Surrogate-model predictions

wurtzite GaN [P63mc], Mn on the Ga site beside Hf replacing a Ga atom | ML-predicted HSE06 | charge-neutral pair binding energy 2.22 eV
diamond cubic Si, complex of Ag in place of one Si atom and a Cr interstitial | ML-predicted HSE06 | binding energy (positive if they attract) (Ag_Si(0) + Cr_i(+1) → Ag_Si–Cr_i(+1)) 1.03 eV
zinc-blende CdTe, Mg at a site normally held by Cd directly beside the C-on-Te substitution | estimated HSE06 (remark: shallow levels aren't counted) | transition level for 0/-2 relative to the VBM 0.54 eV
rock-salt MgO, V_Mg defect immediately neighbouring substitutional Cl on the O site | ML-estimated HSE06 | binding energy (positive if they attract) (Cl_O(+1) + v_Mg(-2) → Cl_O–v_Mg(-1)) 2.06 eV
hafnon, HfSiO4, nearest-neighbor pair of Zr substituting for Si and an In_Si substitution | estimated HSE06 (remark: shallow levels aren't counted) | transition level above valence band (-1/-2) 6.95 eV
HfO2, diffusing In interstitials in the +3 charge state, monoclinic | estimated r2SCAN | kinetic barrier to long-range diffusion 2.34 eV
alpha-Ge, interstitial N and a single Li interstitial on neighbouring sites | ML-HSE06 | binding energy (attraction positive) for Li_i(+1) + N_i(-1) → Li_i–N_i(0) 1.05 eV
antiferrodistortive SrTiO3, I on the O sublattice adjacent to La substituting for Ti | ML-HSE06 | fixed-charge binding energy (q = 0) 0.11 eV